Approximate values: calculated results with some random noise added.

Q: What is the approximate HSE06 metastable (5+/4+) charge transition level above the VBM for the C–Li complex (C$_\text{N}$–Li$_\text{Ga}$) in GaN (remark: C_N–Li_Ga(+5) can rearrange into a lower defect; C_N–Li_Ga(+5) may not be converged; C_N–Li_Ga can rearrange into a lower defect)? A: about -0.05 eV.
In this work, the band offset VBM(LaVO$_{4}$) − VBM(YPtSb) for YPtSb(110) [F$\bar{4}$3m] with a LaVO$_{4}$(001) [P2$_{1}$/c] overlayer at the approximate r2SCAN+rVV10 with HSE06 band edges level is -5.07 eV.
The value we adopt for the approximate r²SCAN migration energy along [0 0 1] of F diffusing interstitially in GeO$_{2}$ (P3$_{1}$21, α-quartz, q = -1) is 0.13 eV.
Q: What is the approximate HSE06 metastable (3−/4−) charge transition level below the CBM for the Sn–Sn complex (Sn$_\text{Hf}$–Sn$_\text{Hf}$) in monoclinic HfO$_{2}$ (remark: some electrons of Sn_Hf–Sn_Hf(-4) may be the host's own; the host may rearrange around Sn_Hf–Sn_Hf(-4))? A: 0.7 eV.
Method: approximate r2SCAN (Ansatz, on VASP's structure); property: E$_{seg}$ relative to the bulk; structure: P substituting for Si in plane 3 (site 1, 4 Si neighbors) at the a-Pt$_{0.50}$Si$_{0.50}$/Si interface, sample 3; value: about -1.03 eV.
Next is Sb_Si at the a-Ti$_{0.50}$Si$_{0.50}$/Si contact (sample 14, plane 2, site 4, neighbours: 3 Ti, 3 Si), where approximate r2SCAN (VASP, relaxed, spin orbit: False) puts the electron Schottky barrier shift Δφ$_{Bn}$ at -0.09 eV.
Approximate r2SCAN+rVV10 with HSE06 band edges | SnS on BiTeI (remark: unreliable, as it has next to no gap) | band offset CBM(SnS) − CBM(BiTeI) | 1.7 eV
